* cubic Y2Ho3W2N9 [#225]: ML-r2SCAN meta-GGA hole Frohlich coupling 1.4
* orthorhombic Ba4Ta2Al4Zn2O17 [#31]: ML-r2SCAN meta-GGA hole Frohlich coupling 8
* monoclinic Ba3Al2P4 [#15]: ML-r2SCAN meta-GGA hole Frohlich coupling 1.4
* orthorhombic Bi2OS2 [#72]: ML-r2SCAN meta-GGA hole Frohlich coupling 1.4
* monoclinic Ra2Na3Ca4I3O18 [#4]: ML-r2SCAN meta-GGA hole Frohlich coupling 11
* tetragonal Y6Al2SeO15 [#81]: ML-r2SCAN meta-GGA hole Frohlich coupling 7
* tetragonal Cs2Rb2NiSn2F10 [#139]: ML-r2SCAN meta-GGA hole Frohlich coupling 7
* tetragonal HgSrSe2 [#142]: ML-r2SCAN meta-GGA hole Frohlich coupling 2.3